Approximate values from a learned model (not calculations)

C7H5F2NO [Cc] by ML-r2SCAN+rVV10 => single-crystal elastic constant C11 23 GPa
Ta5ZnGa3 [I4/mmm] by ML-r2SCAN => Ranganathan–Ostoja-Starzewski anisotropy index 0.192
magnesium scandium oxide (Mg2Sc2O5) [C2/c] by ML-r2SCAN shifted to the HSE06 gap => photon energy hν at the 10 per micron onset of direct absorption 6.44 eV
barium lead oxide (Ba4Pb2O) [P2] by ML-r2SCAN => real part of the dielectric function at 633 nm 6.5
lutetium scandium tin oxide (Lu2ScSn6O3) [P6_3/mmc] by ML-r2SCAN => C_abs/V of a small sphere in water (400–700 nm) 14.4 μm²/μm³
strontium calcium molybdenum oxide (Sr2Ca3Mo4O14) [Cc] by ML-r2SCAN+U shifted to the HSE06 gap => predicted offset of the absorption onset above the band gap 0.216 eV
Sm4As3Sn [Pmm2] by ML-r2SCAN => Poisson's ratio 0.245
MgZn15Si8O40 [P1] by ML-r2SCAN => mean vibrational frequency 425 1/cm